These calculated values have been blurred a little, so none is exact

{"formula": "wurtzite GaN", "case": "C on Ga's site next to Si on Ga's site", "xc": "approximate HSE06", "remark": "at or just beyond a band edge in HSE06", "ε(+1/0) measured down from the conduction band edge [eV]": -0.31}